Surrogate-model predictions

| compound | symmetry | system | functional | remark | +4/+3 charge-state transition energy above the VBM [eV] |
|---|---|---|---|---|---|
| HfO2 | Pca21 | F_O-Fe_i complex | ML-HSE06 | shallow levels aren't counted | 1.65 |